# Output of a DFT surrogate (not calculations)

[ML-DFT-r2SCAN] AuAsS [Pca2₁]: E_f = -0.11 eV atom⁻¹
[ML-DFT-r2SCAN] CdAlAsSe [R3m], (11-20) surface, from the bulk band edges: valence band maximum below the vacuum level = 5.71 eV
[ML-r2SCAN+rVV10] Al(111) on CaO(110) (rock salt structure) (remark: this method failed a lab check): W_sep = 1.63 J/m²
[ML-DFT-r2SCAN] Nb₃MgO₆ [P6₃22], (101̄0) facet: workfunction = 3.82 eV
[ML-DFT-r2SCAN] W₃ThCs₂O₁₂ [R3̄m]: effective mass of holes = 2.66 m_0
[ML-DFT-HSE06] RbMgBr3 [P63cm]: estimated band-gap energy = 5.24 eV
[ML-r2SCAN+rVV10 with HSE06 band edges] TiAl (101)/CaO (110) interface: Φ_Bn = 1.32 eV
[ML-r2SCAN, quasi-harmonic to first order] La6ZrAl9 [R-3m]: direction-averaged linear expansion coefficient α_L(300 K) computed with the r2SCAN functional = 11.7 10⁻⁶/K
[ML-r2SCAN+rVV10] Ge-Te-Sb glass (38 at.% Te and 24 at.% Sb, balance Ge) (remark: a learned potential made the glass): ΔE_form = 0.09 eV atom⁻¹
[ML-r2SCAN with HSE06 band edges] AuAl₂ contact on GaN (101̄0) (remark: this method failed a lab check): Φ_Bn = 0.84 eV
[an ML model of a dielectric-dependent hybrid + spin-orbit coupling] Ba₀.₅Ca₀.₅Sn₀.₇₅Ti₀.₂₅O₃/Ba₀.₅Sr₀.₅Hf₀.₅Ge₀.₅O₃ heterojunction grown on La₀.₅Y₀.₅In₀.₂₅Lu₀.₇₅O₃(001) (remark: this method failed a lab check): conduction band discontinuity ΔE_c (positive if higher in Ba₀.₅Sr₀.₅Hf₀.₅Ge₀.₅O₃) = 1.93 eV
[ML-r2SCAN+rVV10] Cu (110)/monolayer MoS₂: rigid work of separation = 1.13 J/m²
[ML-DFT-r2SCAN] non-crystalline Zr-P-Co (22 at.% P and 16 at.% Co, balance Zr) (remark: a learned potential made the glass): ΔE_form = -0.65 eV atom⁻¹
[ML-r2SCAN+rVV10 with HSE06 band edges] Pnma SnS(100) on P21/m HfSe3(001): valence band discontinuity ΔE_v (positive if higher in SnS) = 0.54 eV
[ML-r2SCAN+rVV10] Tl (101̄0)/monolayer BiOBr: rigid work of separation = 0.31 J/m²
[ML-r2SCAN+rVV10] Pb₇GeS₈ [Fm3̄m], calculated at 300 K: k_L (no isotope scattering) = 1.10 W/(m K)
[ML-r2SCAN+U and HSE06] WScBa₂O₆ [C2/m]: static dielectric constant = 29.5
[ML-DFT-r2SCAN] WTi3 [P42/mmc], (211) surface: workfunction = 3.72 eV
[ML-DFT-PBEsol] Ti₃Zr₃Y₂N₇ [Ibam]: incompressibility = 212 GPa
[ML-r2SCAN+rVV10] SSiBi2 [I-42d]: E_f = 0.04 eV atom⁻¹
[ML-DFT-HSE06] zircon-type VDyO₄, (110) facet, from the bulk band edges (remark: 4f levels left out): valence band maximum below the vacuum level = 9.01 eV
[ML-DFT-HSE06] Cd5OS4 [P-4m2], (112) surface, from the bulk band edges: valence band maximum below the vacuum level = 6.65 eV
[ML-r2SCAN+rVV10] HfLaON glass (31.4 at.% Hf, 6.4 at.% La, 41.7 at.% O and 20.5 at.% N) (remark: a learned potential made the glass): density ρ = 9.17 g/cm³
[ML-r2SCAN+rVV10] TaK₃Te₄ [I4̄3m]: effective mass of holes = 0.77 m_0